A fitted model's guesses

Task: estimate the ML-DFT-r2SCAN result for Y2MnAg3In4 (space group Pmm2, #25).
Answer: reflectance at 550 nm 53 %

Task: estimate the ML-DFT-r2SCAN result for the neutral point defect Va_B in Ca2BC (space group P6_3/mmc, #194) (B-rich).
Answer: formation energy before geometry optimization 2.7 eV

Task: estimate the ML-DFT-r2SCAN result for TiNi15Si24 (space group P3m1, #156).
Answer: small-sphere absorption in water over the 400–700 nm range 11 μm²/μm³

Q: What does ML-DFT-r2SCAN give for Ti2MoGeC (space group Cmcm, #63)?
A: The zero-point energy is 55 meV per atom.

Q: What does ML-DFT-r2SCAN give for Cd3Al2SeS5 (space group R3, #146)?
A: The electron polaron binding energy is 28 meV.

Task: estimate the ML-DFT-r2SCAN result for ZrTi2Pd4Sb4 (space group Pm, #6).
Answer: formation energy per atom including spin-orbit coupling -0.6 eV/atom

Task: estimate the ML-DFT-HSE06 result for Li2RuCl6 (space group C2/m, #12).
Answer: electronic polarisability 21 Å³ per formula unit

Q: What does ML-DFT-r2SCAN give for La3Lu3IrPd2 (space group P-62m)?
A: The plasma frequency along the direction where it is highest is 2.9 eV.

Q: What does ML-DFT-r2SCAN give for KC3O4N3 (space group P2_1/m, #11)?
A: The magnetic moment is 0.00 μ_B/atom.

Q: What does ML-DFT-HSE06 give for KSe3 (space group C2)?
A: The optical index n is 2.6.

Task: estimate the ML-r²SCAN+rVV10 result for I-42m Cu2CdSiTe4(001) with a P-4m2 HgCdTe2(100) [zincblende (110)] overlayer.
Answer: interfacial dipole 0.0 eV

Q: What does ML-DFT-r2SCAN give for Ca3Cu3Zn8 (space group Immm, #71)?
A: The cohesive energy is 2.3 eV/atom.